| formula | symmetry | method | remark | maximum zone-center phonon frequency (no LO-TO splitting) [cm-1] |
|---|---|---|---|---|
| intermetallic CoNi4Pt7 | P-1, triclinic | ML-r2SCAN meta-GGA | without LO-TO splitting | 244 |